# Values estimated by a neural network for materials that may not exist (not calculations)

Task: estimate the ML-r2SCAN, from the Fermi surface result for Sc6CoTe2 (#127).
Answer: average plasma frequency ωp 1.87 eV

Q: What does ML-r²SCAN give for Y5B2Bi (#12)?
A: The bare plasma frequency ωpl is 1.79 eV.

Q: What does ML-r2SCAN+rVV10 give for Ac2N (#166)?
A: The bare plasma frequency ωpl is 3.02 eV.

Q: What does ML-r²SCAN give for LiCa2C12As (#164)?
A: The bare plasma frequency ωpl is 4.66 eV.

Q: What does ML-r²SCAN give for LaRh2Sn (#166)?
A: The bare plasma frequency ωpl is 4.03 eV.

Q: What does ML-r2SCAN+U give for Ag2NiRhO4 (#10)?
A: The bare plasma frequency ωpl is 1.89 eV.

Task: estimate the ML-r²SCAN result for TaCoB2 (Pnma).
Answer: bare plasma frequency ωpl 2.37 eV

Task: estimate the ML-r2SCAN+U+rVV10 result for Rb2TlMnCl6 (P4/mmm).
Answer: bare plasma frequency ωpl 1.83 eV

Q: What does ML-r²SCAN give for Zr6Si11 (#11)?
A: The bare plasma frequency ωpl is 2.49 eV.

Q: What does ML-r²SCAN give for Mn2Cr7FeB20 (#119)?
A: The plasma energy ħω_p (r2SCAN) is 2.22 eV.

Task: estimate the ML-r²SCAN result for WRh5Ir2 (#139).
Answer: bare plasma frequency ωpl 6.08 eV

Q: What does ML-r²SCAN give for YIr2Al2 (#129)?
A: The bare plasma frequency ωpl is 4.10 eV.